# A fitted model's guesses for materials that may not exist (not calculations)

When tetragonal Zn3GaPt4La2 (P4mm) is calculated with ML-DFT (r2SCAN), the formation enthalpy is -0.91 eV/atom.